Surrogate-model predictions

Q: What does ML-estimated r2SCAN+rVV10 give for Pm-3n V3Si(100) on I4/mmm Ca4P2O(001) (remark: this method failed a lab check: work of separation)?
A: The interfacial work of separation is 2.3 J m⁻².

Task: estimate the ML-estimated r2SCAN+rVV10 result for the hafnium oxide (101) [P4_2/nmc]/Ba4Ta2O9 (0001) [P6_3/m] interface.
Answer: interfacial work of separation 0.5 J m⁻²

Q: What does ML-estimated r2SCAN+rVV10 give for the titanium diantimonide (101) [I4/mcm]/nickel diantimonide (010) [Pnnm] interface?
A: The interfacial work of separation is 1.2 J m⁻².

Task: estimate the ML-estimated r2SCAN+rVV10 result for the strontium (001)/B-terminated yttrium diboride (0001) interface (remark: this method has passed no lab check, and failed one on pairs that react).
Answer: interfacial work of separation 2.9 J m⁻²

Q: What does ML-estimated r2SCAN+rVV10 give for the molybdenum ditelluride (001) [P2_1/m]/bismuth ruthenate (111) [Fd-3m] interface?
A: The interfacial work of separation is 1 J m⁻².

Task: estimate the ML-estimated r2SCAN+rVV10 result for the Cu2SnTe3 (010) [Imm2]/silver subfluoride (10-10) [P-3m1] interface.
Answer: interfacial work of separation 0.7 J m⁻²

Task: estimate the ML-estimated r2SCAN+rVV10 result for the Ba3As2O8 (0001) [R-3m]/aluminum fluoride (0001) [R-3c] interface.
Answer: interfacial work of separation 0.3 J m⁻²

Q: What does ML-estimated r2SCAN+rVV10 give for the Sc4C3 (110) [I-43d]/potassium iodide (110) [Fm-3m] interface?
A: The interfacial work of separation is 0.8 J m⁻².